Surrogate-model predictions

ML-estimated r2SCAN+rVV10 predicts that NaErS$_{2}$ (0001) (R-3m)/TiO$_{2}$ (110) (P4$_{2}$/mnm) has an interface separation energy of 0.48 J m-2.
ML-estimated r2SCAN+rVV10 gives SrGa$_{4}$ (103) (I4/mmm)/ZrSiO$_{4}$ (100) (I4$_{1}$/amd) (remark: this method failed a lab check: work of separation) an interface separation energy of 0.74 J m-2.
ML-estimated r2SCAN+rVV10 gives Im-3m Na(110) on P42/nmc Nb4O5(101) an interface separation energy of 1.2 J m-2.
ML-estimated r2SCAN+rVV10 gives MgCu$_{2}$ (110) (Fd-3m)/FeNi (100) (P4/mmm) an interface separation energy of 3.89 J m-2.
ML-estimated r2SCAN+rVV10 gives Im-3m V(100) on P-62m TaN(11-20) an interface separation energy of 5.27 J m-2.
ML-estimated r2SCAN+rVV10 gives RuSb$_{2}$ (101) (Pnnm)/YN (100) (Fm-3m) an interface separation energy of 1.37 J m-2.
ML-estimated r2SCAN+rVV10 gives VB (001) (Cmcm)/PrMg$_{2}$ (111) (Fd-3m) an interface separation energy of 3.09 J m-2.
ML-estimated r2SCAN+rVV10 gives Ca (111) bonded to BaO-terminated BaZrO$_{3}$ (001) (cubic perovskite type) (remark: this method failed a lab check: a work of adhesion's change between two substrates) a work of interfacial separation per unit area of 0.85 J m-2.
ML-estimated r2SCAN+rVV10 gives ZrSiS (001) (P4/nmm)/Cs$_{2}$SnCl$_{6}$ (100) (Fm-3m) (remark: this method failed a lab check: work of separation) an interface separation energy of 0.21 J m-2.
ML-estimated r2SCAN+rVV10 predicts that Nb$_{4}$O$_{5}$ (201) (P4$_{2}$/nmc)/Zr$_{2}$InN (0001) (P6$_{3}$/mmc) has an interface separation energy of 3.55 J m-2.
ML-estimated r2SCAN+rVV10 predicts that Fm-3m NaBr(100) on Pmn21 Ag3PS4(100) has an interface separation energy of 0.28 J m-2.
ML-estimated r2SCAN+rVV10 gives YSi (111) (Cmcm)/RbCaF$_{3}$ (100) (Pm-3m) (remark: this method failed a lab check: work of separation) an interface separation energy of 0.79 J m-2.